These calculated values have been blurred a little, so none is exact.

For palladium interstitial migration in ordered zinc-blende GeSi (#216, q=0), the approximate HSE06 migration barrier in all three dimensions is about 0.14 eV.
The ΔE<sub>c</sub> (In<sub>0.25</sub>Ga<sub>0.75</sub>N relative to Al<sub>0.5625</sub>Ga<sub>0.4375</sub>N) for the Al<sub>x</sub>Ga<sub>1−x</sub>N (x = 0.5625)/In<sub>x</sub>Ga<sub>1−x</sub>N (x = 0.25) heterojunction, coherently strained to (10−10)-oriented GaN, according to approximate HSE06 + spin-orbit coupling, is -1.0 eV.
In approximate PBE0, the trap level E<sub>t</sub> − E<sub>v</sub> (2+/+) associated with a nitrogen monovacancy (V<sub>N</sub>) in aluminum nitride is about 1.80 eV.
Our approximate r2SCAN estimate of the lowest energy found at a separation of 4.41 Å relative to the nearest-neighbor pair (charge state +1) for the nitrogen–vacancy complex (N<sub>O</sub>–V<sub>O</sub>) in argutite (germania) is 0.75 eV.
